Approximate values from a learned model for materials that may not exist (not simulated directly):

Within ML-hybrid DFT (HSE06), a Mg2P2O7(110) slab (C2/m) (from the bulk band edges) is found to have an ionization energy of 8.6 eV.
Within ML-DFT (r2SCAN), MgSe (P63mc) is found to have an electronic permittivity by r2SCAN of 4.2.
Within ML-DFT (r2SCAN), La2Ni3 on InP(110) is found to have an interface energy of -2.1 J/m².
a Ta2WO7(100) slab (C2/c) was studied in ML-r2SCAN+rVV10, where its work function equals 4.5 eV.